Surrogate-model predictions

crystal	method	remark	ideal work of separation [J/m2]
hexagonal TaS2(0001)/face-centered cubic Pt(100)	ML-estimated r²SCAN+rVV10	-	2.13
P6/mmm ZrB2(10-11) on P-31c Ti6O(0001)	ML-estimated r²SCAN+rVV10	-	4.49
monoclinic Y2Si2O7(110)/rhombohedral MgAl2Se4(0001)	ML-estimated r²SCAN+rVV10	-	0.35
cubic TiRu(110)/thortveitite-type In2Si2O7(110)	ML-estimated r²SCAN+rVV10	this method failed a lab check: work of separation	2.66
I-42d ZnSnP2(110) on Pnma Sb2Se3(101)	ML-estimated r²SCAN+rVV10	-	0.51
cubic antiperovskite Sr3BiN(110)/hexagonal LiO(11-20)	ML-estimated r²SCAN+rVV10	-	1.56
Cd(0001) on LaGaO3(120) (orthorhombic perovskite structure)	ML-estimated r²SCAN+rVV10	this method failed a lab check: a work of adhesion's change between two substrates	0.6
KCl(001) (rock salt type)/TiAl(101) interface	ML-estimated r²SCAN+rVV10	this method failed a lab check: a work of adhesion's change between two substrates	0.4
orthorhombic TiSi(001)/tetragonal CuAu(101)	ML-estimated r²SCAN+rVV10	-	2.79
tetragonal FeNi(101)/rhombohedral InF3(0001)	ML-estimated r²SCAN+rVV10	this method failed a lab check: work of separation	1.29
Ir(111) on IrSi(011) (MnP structure)	ML-estimated r²SCAN+rVV10	this method has passed no lab check, and failed one on pairs that react	3.77
4H SiC(0001)B/tetragonal RbAlF4(100)	ML-estimated r²SCAN+rVV10	-	1